ML estimates for possibly hypothetical materials

With ML-r2SCAN, we obtain for rhombohedral Mg3Au4Ge (space group R-3m, No. 166) a g(E_F) of 0.27 per eV per atom.